Q: What does ML-r2SCAN give for the (111) surface of Ti2NiPd9 (space group P4/mmm)?
A: The workfunction is 4.6 eV.

Q: What does ML-r2SCAN give for the (010) surface of FeRh (space group Cmmm)?
A: The workfunction is 4.7 eV.

Q: What does ML-r2SCAN give for the Ca1 Ge3 Mn3 Pu2 Ta1(33-1) surface (space group C2)?
A: The workfunction is 3.4 eV.

Q: What does ML-r2SCAN give for the Au2 Ni1 Sr1(112) surface (space group Cmcm)?
A: The workfunction is 3.5 eV.